Neural-network predictions for materials that may not exist (not first-principles results):

crystal; space group; functional; result
orthorhombic CsTbBeSe3; No. 63; ML-r2SCAN meta-GGA; valence-band hole effective mass 0.7 m_0
triclinic LiBaBS3; No. 2; ML-r2SCAN meta-GGA; valence-band hole effective mass 1.2 m_0
BaSeO4; P31; ML-r2SCAN meta-GGA; valence-band hole effective mass 11 m_0
tetragonal Mg4CO5; No. 79; ML-HSE06 with spin-orbit coupling where it matters, averaged at 300 K, over all directions; direction-averaged hole mass from HSE06 2.7 m_0
trigonal Sc2CBr2; No. 164; ML-r2SCAN+rVV10; valence-band hole effective mass 1.1 m_0
monoclinic BaHfGe2O7; No. 5; ML-r2SCAN+rVV10; valence-band hole effective mass 3.1 m_0
tetragonal BaSi2O11; No. 137; ML-r2SCAN meta-GGA; valence-band hole effective mass 8 m_0
monoclinic Te2BrCl; No. 12; ML-r2SCAN+rVV10; valence-band hole effective mass 0.7 m_0
Mn9H14Br4O; P-1; ML-r2SCAN+rVV10; valence-band hole effective mass 9 m_0
monoclinic Ca2LaTaN4; No. 10; ML-r2SCAN meta-GGA; valence-band hole effective mass 0.6 m_0
orthorhombic Cs2VO(SeO4)2; No. 19; ML-r2SCAN+U; valence-band hole effective mass 33 m_0
Na2MnHfO4; P2/m; ML-r2SCAN meta-GGA; valence-band hole effective mass 5 m_0
AgCrHfSe4; Imma; ML-r2SCAN+rVV10; valence-band hole effective mass 0.6 m_0
Ac3Al6Tl3O2F26; P-1; ML-r2SCAN meta-GGA; valence-band hole effective mass 11 m_0
hexagonal YMg6MoN7; No. 194; ML-HSE06 with spin-orbit coupling where it matters, averaged at 300 K, over all directions; direction-averaged hole mass from HSE06 1.5 m_0
Cs2ReI5Br; I4mm; ML-r2SCAN+rVV10; valence-band hole effective mass 1.2 m_0
orthorhombic TeF4; No. 19; ML-r2SCAN+rVV10; valence-band hole effective mass 2.6 m_0
monoclinic La2Sc8FeS16; No. 4; ML-r2SCAN meta-GGA; valence-band hole effective mass 14 m_0
triclinic C5H13RbN2O9P2; No. 2; ML-r2SCAN+rVV10; valence-band hole effective mass 20 m_0
cubic LuF3; No. 221; ML-r2SCAN meta-GGA; valence-band hole effective mass 2.9 m_0
monoclinic Ni3Mn3Bi2O16; No. 8; ML-r2SCAN+U; valence-band hole effective mass 5 m_0
rhombohedral Cd3Si2HgS8; No. 166; ML-r2SCAN+rVV10; valence-band hole effective mass 1.1 m_0
SrLa2Si2O8; P21/c; ML-r2SCAN+rVV10; valence-band hole effective mass 7 m_0
In2PoS4; I4/m; ML-r2SCAN+rVV10; valence-band hole effective mass 1.9 m_0